Surrogate-model predictions

According to estimated HSE06, the V_Al-V_Al pair in w-AlN has a binding energy (positive if they attract) (v_Al(-1) + v_Al(-1) → v_Al–v_Al(-2)) of 0.53 eV. At the ML-HSE06 level, N substituting for Si in the first coordination shell of the Ag_Si substitutional defect in Si-I shows a charge-conserving binding energy for Ag_Si(0) + N_Si(0) → Ag_Si–N_Si(0) of 1.88 eV. According to surrogate HSE06, Mg on Si's site next to Nb on Si's site in α-quartz SiO2 (P3221) has a binding energy (Fermi level at mid-gap) of 2.48 eV. At the surrogate HSE06 level, Sb on Ca's site next to interstitial Ca in CaF2 (Fm-3m) shows a binding energy (Fermi level at the conduction band's bottom) of 2.99 eV.